Estimates for ideal, clean interfaces

Compound & Theory & Remark & Interface separation energy [J/m²] \\
\hline
P63/mmc Nb4AlC3 (0001) on a P63mc GaN (0001)B substrate & ML-predicted r2SCAN+rVV10 & this method failed a lab check: work of separation & 3.82 \\
I-42d AgAlTe2(110) on Pnnm PtO2(010) & ML-predicted r2SCAN+rVV10 & - & 1.58 \\
Pmmn Cu3Al (100) on a Pm-3m CoGa (110) substrate & ML-predicted r2SCAN+rVV10 & - & 3.36 \\
Pm-3m LiTl (110) on a Fd-3m Lu2Ti2O7 (110) substrate & ML-predicted r2SCAN+rVV10 & this method failed a lab check: work of separation & 1.06 \\